Estimates, from a fitted model

For each compound: ML-estimated shear modulus [GPa]; ML-estimated θ_D [K]
Nb₀.₆₈₈₅Zr₀.₀₇₆₅B₂ = 209 857
BeSb = 53 361
MoNiSe₄ = 27.0 229
NaFe₀.₆₃Cu₀.₃₇Sb (Ibam, No. 72) = 18.3 221
ZnAgNdN₂ = 59 346
Ba2NiSb2 (P63/mmc) = 19.4 186
BaC₀.₇₅Si₀.₂₅O₃ = 26.6 329
Zn₂HfS₄ = 28.1 276
CrBCu = 114 577
Ga₀.₇₅Al₀.₂₅Sb = 32.9 277
H₆N₄O₉ = 7.1 261
Mg0.95Mn0.05O2H2 = 36.6 570
SiC₁.₀₁₇Ga₀.₀₀₃B₀.₀₁₂ = 182 1084
SrH₂O₂ = 19.6 337
SrMg(CO3)2 (R-3) = 40.8 496
Fe₄PF₉ = 26.6 365
MgGe = 31.4 347
Hf₃Si₀.₁₇Ge₀.₈₃C₂ = 124 441
Au₃Sn = 20.6 144
SiCuNi = 66 430
DyGe₂Pt₂ = 28.3 196
CBr = 6.4 168
PrAl3C3 = 115 649
Rh₂Zr (Fd3̄m, No. 227) = 85 330
Ti₀.₈₅La₀.₁₅C₀.₉₈ = 151 750
Zr₂Sm₂S₇ = 40.1 314
S₂Zn₃ (P6₃/mmc, No. 194) = 31.5 308
Bi8V3BrO19 = 29.5 259
Ni₃GeC₂ = 77 449
sodium chromium pyrophosphate (NaCrP₂O₇) = 47.1 553
TiZnSb₂Pt₂ = 46.2 253
MoI₃F₉ = 8.1 160